Machine-learning estimates, not calculations

| Formula | Method | Remark | Result |
|---|---|---|---|
| P21/m HfTe3(001) on P63/mmc Co(0001) | ML-estimated r²SCAN+rVV10 | - | work per unit area to separate the interface into two free surfaces 1.4 J/m^2 |
| R-3m SrSn2As2(0001) on P21/m MoTe2(001) | ML-estimated r²SCAN+rVV10 | - | work per unit area to separate the interface into two free surfaces 0.3 J/m^2 |
| tetragonal Ti4O5 (101)/rhombohedral RbHoO2 (10-14) | ML-estimated r²SCAN+rVV10 | this method failed a lab check: work of separation | work per unit area to separate the interface into two free surfaces 2.2 J/m^2 |
| Ni (001)/sinoite-type Si2N2O (010) interface | ML-estimated r²SCAN+rVV10 | this method failed its lab check | reversible work per unit area to separate the interface into two free surfaces 2.6 J/m^2 |
| cubic Ag2O (100)/cubic PbS (100) | ML-estimated r²SCAN+rVV10 | - | work per unit area to separate the interface into two free surfaces 1.4 J/m^2 |
| V (110)/MoN-terminated δ-MoN-type MoN (11−20) interface | ML-estimated r²SCAN+rVV10 | this method has passed no lab check, and failed one on pairs that react | reversible work per unit area to separate the interface into two free surfaces 5.3 J/m^2 |
| cubic HfRu (110)/antifluorite K2Te (110) | ML-estimated r²SCAN+rVV10 | this method failed a lab check: work of separation | work per unit area to separate the interface into two free surfaces 1 J/m^2 |
| Cmcm LaRh(001) on P6/mmm LaCu2(0001) | ML-estimated r²SCAN+rVV10 | - | work per unit area to separate the interface into two free surfaces 2.5 J/m^2 |
| rhombohedral ScBO3 (10-14)/tetragonal Ag2BaGeS4 (001) | ML-estimated r²SCAN+rVV10 | - | work per unit area to separate the interface into two free surfaces 0.4 J/m^2 |
| Pm-3m HoRh(110) on R-3c Ni3C(01-12) | ML-estimated r²SCAN+rVV10 | - | work per unit area to separate the interface into two free surfaces 3.6 J/m^2 |
| La (001)/rock salt-type NbC (110) interface | ML-estimated r²SCAN+rVV10 | this method has passed no lab check, and failed one on pairs that react | reversible work per unit area to separate the interface into two free surfaces 3.5 J/m^2 |
| hexagonal TaS2 (0001)/fcc Pt (111) | ML-estimated r²SCAN+rVV10 | - | work per unit area to separate the interface into two free surfaces 1.6 J/m^2 |
| orthorhombic InVO4 (010)/trigonal CaZn2P2 (0001) | ML-estimated r²SCAN+rVV10 | - | work per unit area to separate the interface into two free surfaces 0.8 J/m^2 |
| half-Heusler NbFeSb (110)/orthorhombic BiInO3 (010) | ML-estimated r²SCAN+rVV10 | - | work per unit area to separate the interface into two free surfaces 2.4 J/m^2 |
| tetragonal Mn2Au (110)/hexagonal PdTe (10-10) | ML-estimated r²SCAN+rVV10 | - | work per unit area to separate the interface into two free surfaces 1.6 J/m^2 |
| tetragonal BaNb4O6 (001)/α-Pt2Si (101) | ML-estimated r²SCAN+rVV10 | - | work per unit area to separate the interface into two free surfaces 1.4 J/m^2 |
| bcc Cs (100)/orthorhombic Cu2GeTe3 (010) | ML-estimated r²SCAN+rVV10 | - | work per unit area to separate the interface into two free surfaces 1.4 J/m^2 |
| orthorhombic PdSi (011)/monoclinic ZnWO4 (110) | ML-estimated r²SCAN+rVV10 | this method failed a lab check: work of separation | work per unit area to separate the interface into two free surfaces 2 J/m^2 |
| hexagonal YCuO2 (11-22)/tetragonal Ba2ZnN2 (001) | ML-estimated r²SCAN+rVV10 | - | work per unit area to separate the interface into two free surfaces 1.5 J/m^2 |
| bcc Cs (110)/rhombohedral GeTe (11-20) | ML-estimated r²SCAN+rVV10 | this method failed a lab check: work of separation | work per unit area to separate the interface into two free surfaces 0.8 J/m^2 |
| La (001)/lithium niobate-type LiTaO3 (10−10) interface | ML-estimated r²SCAN+rVV10 | this method failed a lab check: a work of adhesion's change between two substrates | reversible work per unit area to separate the interface into two free surfaces 1.5 J/m^2 |
| F-43m CdS(110) on P4/nmm Bi2OS2(001) | ML-estimated r²SCAN+rVV10 | - | work per unit area to separate the interface into two free surfaces 0.5 J/m^2 |
| tetragonal Ni3P (110)/cubic Ti2C (100) | ML-estimated r²SCAN+rVV10 | - | work per unit area to separate the interface into two free surfaces 3.9 J/m^2 |
| trigonal Te (10-10)/rhombohedral RbLuO2 (0001) | ML-estimated r²SCAN+rVV10 | - | work per unit area to separate the interface into two free surfaces 0.4 J/m^2 |
| rhombohedral AgScO2 (01-12)/orthorhombic SrSnO3 (010) | ML-estimated r²SCAN+rVV10 | - | work per unit area to separate the interface into two free surfaces 1.2 J/m^2 |
| cubic Co2MnGa (100)/monoclinic Pt3Si (110) | ML-estimated r²SCAN+rVV10 | - | work per unit area to separate the interface into two free surfaces 4.4 J/m^2 |
| tetragonal Pr2O2Te (101)/orthorhombic Ca2Ge (001) | ML-estimated r²SCAN+rVV10 | - | work per unit area to separate the interface into two free surfaces 0.9 J/m^2 |
| tetragonal WO3 (001)/rhombohedral CaCN2 (01-12) | ML-estimated r²SCAN+rVV10 | - | work per unit area to separate the interface into two free surfaces 0.5 J/m^2 |
| cubic HoTl (110)/D03 LaMg3 (111) | ML-estimated r²SCAN+rVV10 | - | work per unit area to separate the interface into two free surfaces 1.8 J/m^2 |
| Sb (0001)/rock salt-type KBr (110) interface | ML-estimated r²SCAN+rVV10 | this method failed a lab check: a work of adhesion's change between two substrates | reversible work per unit area to separate the interface into two free surfaces 0.2 J/m^2 |
| orthorhombic PdGe (011)/monoclinic YTaO4 (010) | ML-estimated r²SCAN+rVV10 | this method failed a lab check: work of separation | work per unit area to separate the interface into two free surfaces 0.5 J/m^2 |
| Cmce Ga(100) on Pmmn Cu3Al(100) | ML-estimated r²SCAN+rVV10 | - | work per unit area to separate the interface into two free surfaces 2.3 J/m^2 |